{"compound": "ordered Cd0.5Zn0.5As2", "space_group": "P21/c, #14", "method": "ML-r²SCAN and r²SCAN+rVV10", "static dielectric constant": 13.9}
{"compound": "ordered Ga1.75Al0.25O3", "space_group": "P-1, #2", "system": "As at an interstitial site (As(i))", "method": "an ML model of the study of a defect (r²SCAN, against HSE06's band edges)", "remark": "further charges may be stable", "defect's formation energy in mid-gap, under the growth that favours it [eV]": 4.07}